* stillwellite-type BaBPO5, H_i, in the growth that favours it most: ML-r2SCAN with HSE06 band edges (remark: further charges may be stable) formation energy with Fermi level in mid gap 1.92 eV
* monolayer SnS on In(001): ML-r2SCAN+rVV10 with HSE06 band edges (remark: this method failed a lab check) electron barrier 0.81 eV
* In0.5Al0.3125Ga0.1875Sb/In0.5Al0.5Sb heterojunction, (110) orientation, at the in-plane lattice constant of InP: ML-HSE06+SOC (remark: this method failed a lab check) hole barrier from the first layer into the second 0.11 eV
* CoFeRh4S8 (F-43m, cubic), v_Fe⁰, Fe-rich: ML-r²SCAN formation energy 1.29 eV